Neural-network predictions for known or invented materials

ML-r2SCAN gives palladium in tungsten at 550 K a grain boundary segregation free energy of -1.51 eV.